Values estimated by a neural network for possibly hypothetical materials (not simulated directly)

Calculations on a (103)-oriented Ni$_{4}$Mg$_{6}$Li$_{29}$ surface in I4/mmm with ML-DFT-r2SCAN yield a work function of 2.99 eV. With ML-DFT-r2SCAN, we obtain for the (001) surface of FeIr2Pt in I-4m2 a work function of 5.05 eV. With ML-r2SCAN+rVV10, we obtain for the (131) surface of DyAuGe2 in Cmcm a work function of 4.22 eV. Calculations on a (100)-oriented Ag$_{8}$Ni surface in I4/mmm with ML-DFT-r2SCAN yield a work function of 4.22 eV. With ML-DFT-r2SCAN, we obtain for the (061) surface of Ni9Ge in Cmmm a work function of 4.86 eV. Calculations on a (111)-oriented Ga$_{6}$Sc$_{6}$LaCa surface in Pnnm with ML-DFT-r2SCAN yield a work function of 3.26 eV. Calculations on a (0001)-oriented Pd$_{11}$Mg$_{7}$Dy$_{2}$Rb$_{3}$ surface in R3m with ML-DFT-r2SCAN yield a work function of 1.97 eV. With ML-DFT-r2SCAN, we obtain for a (110)-oriented Ga$_{3}$Zn$_{2}$Ge$_{5}$ surface in Cmc2$_{1}$ a work function of 4.53 eV.